Within ML-r²SCAN+rVV10 with HSE06 band edges, Li-terminated γ-LiAlO2-type LiAlO$_{2}$(101) covered by Rh(001) is found to have an electron Schottky barrier of 2.84 eV.
Within ML-r²SCAN, Hf3Al2In6Ag3Au3 in P1 is found to have a modulus of rigidity (G) of 37.8 GPa.
Within ML-HSE, monoclinic Ag$_{3}$FrS$_{2}$(20-1) in C2/m, No. 12 (from the bulk band edges) is found to have an IP of 4.54 eV.
Within ML-r²SCAN+rVV10 with HSE06 band edges, the cubic Mg$_{2}$Sn(110)/cubic Ge(100) heterointerface, lattice match 2 is found to have a valence band offset ΔE$_{v}$ (positive if lower in the substrate) of 0.07 eV.
orthorhombic Li$_{2}$MgO$_{4}$Si in Pmn2$_{1}$, No. 31 was studied in ML-r²SCAN, where its estimated E$_{g}$ equals 5.84 eV.
cubic H$_{6}$KRuY in F-43m, No. 216 (at T = 300 K) was studied in ML-r²SCAN, where its isotopically pure κ$_{ph}$ equals 10.3 W m⁻¹ K⁻¹.
Within ML-r²SCAN, hexagonal AsSc$_{4}$Se$_{2}$Te$_{3}$Y in P6$_{3}$/mmc, No. 194 is found to have a resistivity ρ at 300 K of 52 uOhm cm.
amorphous Ti74Sr14Ta12 oxide was studied in ML-r²SCAN+rVV10 (remark: a learned potential made the glass), where its dens. equals 4.64 g/cm³.